{"formula": "MgSe2", "sg": "Pa-3", "case": "Cl on Se's site, in the growth that favours it most", "xc": "ML-r²SCAN with HSE06 band edges", "remark": "further charges may be stable", "formation energy with Fermi level in mid gap [eV]": 1.19}